# Properties predicted by machine learning for real and hypothetical materials (not calculations)

β-Al0.75In0.5Ga0.75O3/β-Al1.25In0.25Ga0.5O3 heterostructure, strained to β-In0.25Ga1.75O3 (001) by an ML model of a dielectric-dependent hybrid + spin-orbit coupling (remark: this method failed a lab check) => VBM of β-Al0.75In0.5Ga0.75O3 relative to β-Al1.25In0.25Ga0.5O3 0.26 eV
bilayer CoAs2 by ML-r2SCAN+rVV10 (remark: this method failed a lab check) => interfacial work of separation 0.514 J/m²
amorphous DyNbO4 on GaN by ML-r2SCAN with hybrid band edges (remark: a learned potential made the glass; this method failed a lab check; 4f levels left out) => electron tunneling barrier 1.11 eV
FeSi4As4 (space group No. 1), arsenic-site oxygen (OAs) by ML-r2SCAN with HSE06 band edges (remark: further charges may be stable) => transition level ε(+1/0) measured from the VBM 1.31 eV
Mg3TeS2 (space group No. 43) by ML-r2SCAN+rVV10 (remark: without LO-TO splitting) => ω_max(Γ) 363 cm⁻¹
Sn2Ge2SO3 (space group No. 5) by ML-r2SCAN and r2SCAN+rVV10 => static dielectric constant ε_0 14.6
amorphous Si50Mg50 oxynitride with 5% N by ML-r2SCAN+rVV10 (remark: a learned potential made the glass) => mass density ρ_m 2.79 g/cm3
NCoCrF6 (space group No. 12) by ML-r2SCAN+U => CBM effective mass 18.8 m0
Sr2ClGe (space group No. 38) by ML-r²SCAN => bulk modulus K 34.3 GPa
K2NaFeO3 (space group No. 2), oxygen vacancy diffusion, ion charge: -2, path: the easiest by ML-r2SCAN on a learned potential's paths => diffusion barrier 0.76 eV
LiCd4Sn4Ge2As11 (space group No. 11) by ML-r2SCAN+rVV10 => CBM effective mass 0.063 m0
amorphous SiO2/HfO2 stack with an oxide layer whose cations are 50% dysprosium and 50% thulium by ML-r²SCAN (remark: a learned potential made the glass; this method failed a lab check; the HfO2 is largely crystalline) => ΔV_th -0.316 V
TlNaSeS (space group No. 156) by ML-r2SCAN+rVV10 => m_h 1.11 m0
ZrMnFe2 (space group No. 123) by ML-r²SCAN => intraband plasma frequency 4.28 eV
hexagonal indium nitride (11-20) on top of cubic calcium(111) by ML-r2SCAN+rVV10 (remark: this method failed a lab check) => separation work 2.41 J/m²
La4Ni3Pd (space group Cmmm) by ML-r²SCAN => bulk modulus K 59 GPa
TbZnCa (space group P63/mmc), (11-24) surface by ML-r²SCAN => workfunction 3.00 eV
WRh3/zinc selenide (110) stack by ML-r²SCAN => γ_int 1.42 J/m²
amorphous C76Si24 at 2.826 g/cm³ by ML-r2SCAN+rVV10 (remark: a learned potential made the glass) => per-atom formation energy 0.52 eV atom⁻¹
rhodium ditelluride/germanium(100) stack by ML-r2SCAN with HSE06 band edges (remark: this method failed a lab check) => n-type SBH 0.62 eV
GdV6Sn6 (space group No. 191) by ML-r²SCAN => intraband plasma frequency 2.28 eV
LiHgZn3InS6 (space group No. 2), (001) slab by ML-r²SCAN => ionization potential (IP) 6.21 eV
indium vanadate (InVO4) (space group No. 13), interstitial lithium atom (Li_i) by ML-HSE06 (remark: further charges may be stable) => transition level ε(+1/0) measured from the VBM 2.40 eV
amorphous As43Sb13Se44 by an ML model of a learned potential => ρ_mass 4.59 g/cm3